Properties predicted by machine learning for possibly hypothetical materials

[ML-r²SCAN] Ti16Zn15Ga3NiPd5 in Pmmm: spin polarization P of the electric current = -6 %
[ML-r2SCAN shifted to the HSE06 gap] NaLaTa4O12 in I4/mmm: index of refraction at 589 nm = 2.16